Estimated by a model fitted to DFT

ML-r²SCAN+rVV10 predicts that hexagonal Hf5Al3N(10-10) deposited on cubic KZnF3(110) (remark: this method failed a lab check: work of separation) has an interface separation energy of 1.51 J/m2.
ML-r²SCAN+rVV10 predicts that a Ni(001)/MoSi-terminated Mo3Si(001) stack (remark: this method has passed no lab check, and failed one on pairs that react) has a work of interfacial separation per unit area of 4.64 J/m2.
ML-r²SCAN+rVV10 predicts that trigonal Ni2In3(10-10) deposited on cubic Co2MnSi(111) has an interface separation energy of 3.41 J/m2.
ML-r²SCAN+rVV10 gives rhombohedral HgIn(01-12) deposited on orthorhombic TiSi(110) an interface separation energy of 1.57 J/m2.